Properties predicted by machine learning for real and hypothetical materials (not simulated directly):

When a missing Cd atom in CdS₃Te (P2₁/c) is calculated with ML-r2SCAN with HSE06 band edges (remark: further charges may be stable), the E(+/0) - E_VBM is 0.51 eV.
We ran ML-DD-RSH-CAM on antisite Fe on the Zn sublattice in Fe₂S₄Zn (I4̄) (remark: further charges may be stable) and found that its E(+/0) - E_VBM is 0.84 eV.
When an O self-interstitial in MnO₄Pd (C2/m) is calculated with ML-DD-RSH-CAM (remark: further charges may be stable), the E(+/0) - E_VBM is 1.49 eV.
We ran ML-r2SCAN+rVV10 with HSE06 band edges on an Al atom occupying a P lattice site in B₂₆P₃ (P1̄) (remark: further charges may be stable) and found that its E(+/0) - E_VBM is 0.74 eV.